Learned estimates of DFT results for real and hypothetical materials (not simulated directly):

ML-r2SCAN+rVV10 predicts that the SiC(101̄0) (4H type)/Na(110) interface (remark: this method failed a lab check) has a work of separation of 1.52 J/m^2. ML-r2SCAN+rVV10 predicts that the molybdenum disilicide-structured WSi₂(110)/Zn(0001) interface (remark: this method failed a lab check) has a work of separation of 2.02 J/m^2. ML-r2SCAN+rVV10 gives the α-MoB-structured MoB(110)/Pd(001) interface (remark: this method failed a lab check) a work of separation of 4.11 J/m^2. ML-r2SCAN+rVV10 predicts that Ir(111) on Si-ended W5Si3(110) (W5Si3 structure) (remark: this method failed a lab check) has a work of separation of 4.34 J/m^2. ML-r2SCAN+rVV10 gives Cd(0001) on Mo2N(100) (anti-anatase structure) (remark: this method failed a lab check) a work of separation of 1.88 J/m^2. ML-r2SCAN+rVV10 predicts that the FeB-structured TiB(101)/Cu(001) interface (remark: this method failed a lab check) has a work of separation of 3.54 J/m^2. ML-r2SCAN+rVV10 predicts that the Fe2P-structured Pd₂Si(0001)/La(111) interface (remark: this method failed a lab check) has a work of separation of 3.04 J/m^2. ML-r2SCAN+rVV10 predicts that the rhombohedral oxyfluoride-structured YOF(0001)/Ce(111) interface (remark: this method failed a lab check) has a work of separation of 0.64 J/m^2. ML-r2SCAN+rVV10 gives Sb(0001) on MoN(10−10) (δ-MoN structure) (remark: this method failed a lab check) a work of separation of 0.65 J/m^2. ML-r2SCAN+rVV10 gives the MnP-structured NiGe(011)/Re(0001) interface (remark: this method failed a lab check) a work of separation of 3.26 J/m^2. ML-r2SCAN+rVV10 predicts that the Ta-terminated 211 MAX-structured Ta₂AlC(0001)/In(101) interface (remark: this method failed a lab check) has a work of separation of 3.16 J/m^2. ML-r2SCAN+rVV10 gives the rock salt-structured CaO(001)/CuZn(110) interface (remark: this method failed a lab check) a work of separation of 0.78 J/m^2. ML-r2SCAN+rVV10 gives the MnP-structured PtSi(210)/Ta(110) interface (remark: this method failed a lab check) a work of separation of 3.89 J/m^2. ML-r2SCAN+rVV10 predicts that the zircon-structured HfSiO₄(101)/Ru(0001) interface (remark: this method failed a lab check) has a work of separation of 1.39 J/m^2. ML-r2SCAN+rVV10 gives TiAl(101) on LiF(001) (rock salt structure) (remark: this method failed a lab check) a work of separation of 0.32 J/m^2. ML-r2SCAN+rVV10 gives Zn(0001) on YVO4(100) (zircon structure) (remark: this method failed a lab check) a work of separation of 0.47 J/m^2.